rock-salt MgO (100)/Si<sub>2</sub>Sn<sub>2</sub>Te<sub>5</sub> (0001) (P-3m1); ML-r2SCAN+rVV10 with HSE06 band edges; valence offset (film less substrate): -1.70 eV